Surrogate-model predictions

| Compound | Symmetry | System | Theory | Remark | Result |
|---|---|---|---|---|---|
| SiC | P63mc, no. 186 | Zn hopping between interstitial positions, 4H, q=+1 | ML-r2SCAN meta-GGA | - | migration barrier 1.17 eV |
| m-HfO2 | - | complex of Hf-site Fe and Hf-site Ti | estimated HSE06 hybrid DFT | shallow levels aren't counted | E_CBM - E(2-/1-) 2.38 eV |